Approximate values: calculated results with some random noise added.

The approximate HSE06 data give the metastable (0/+) thermodynamic transition level below the conduction band edge for the Si-Zr pair (Si_Y–Zr_Y) in bixbyite Y2O3 as 1.9 eV.
Here the metastable (6−/5−) thermodynamic transition level below the conduction band edge for Sn on Hf's site next to a vacancy of Hf in monoclinic HfO2 (P21/c) (remark: some electrons of Sn_Hf–v_Hf(-6) may be the host's own; Sn_Hf–v_Hf(-6) may not be converged; Sn_Hf–v_Hf can rearrange into a lower defect; the host may rearrange around Sn_Hf–v_Hf(-6)) is given by approximate HSE06 as 0.83 eV.
Next is F on O's site next to Si on Zr's site in monoclinic ZrO2 (P21/c), where approximate HSE06 puts the metastable (0/+) thermodynamic transition level below the conduction band edge at 0.55 eV.
The approximate HSE06 result for the metastable (0/+) thermodynamic transition level below the conduction band edge of the Ge-Ge pair (Ge_Al–Ge_Al) in wurtzite AlN is 1.66 eV.
The approximate HSE06 value of the metastable (+/2+) thermodynamic transition level below the conduction band edge for the F-P pair (F_O–P_Si) in alpha-quartz SiO2 (remark: F_O–P_Si(+2) may not be converged) is about 3.8 eV.
Based on approximate HSE06, the metastable (0/+) thermodynamic transition level below the conduction band edge for S on O's site next to Sc on Hf's site in monoclinic HfO2 (P21/c) (remark: a level of S_O–Sc_Hf may be missing) is estimated at about 2.87 eV.
The value we adopt for the approximate HSE06 metastable (+/2+) thermodynamic transition level below the conduction band edge of the Mg-vacancy pair (Mg_Hf–V_O) in o-HfO2 (Pca2_1) (remark: the host may rearrange around Mg_Hf–v_O(+2)) is 4.9 eV.
The approximate HSE06 prediction for the metastable (+/2+) thermodynamic transition level below the conduction band edge of N on O's site in rhombohedral LaAlO3 (R-3c) is 3.91 eV.
The metastable (−/0) thermodynamic transition level below the conduction band edge obtained with approximate HSE06 for the As-As pair (As_Si–As_Si) in alpha-quartz SiO2 (remark: the host may rearrange around As_Si–As_Si(0)) is 2.1 eV.
[approximate HSE06] The metastable (−/0) thermodynamic transition level below the conduction band edge for the P-P pair (P_Te–P_Te) in zinc-blende ZnTe (remark: a level of P_Te–P_Te(-1) may be missing; a lower state of P_Te–P_Te(-1) may be missing) is 2.45 eV.
Density functional theory with approximate HSE06 puts the metastable (4+/5+) thermodynamic transition level below the conduction band edge for the C-Ga pair (C_O–Ga_i) in monoclinic Ga2O3 at 2.55 eV.
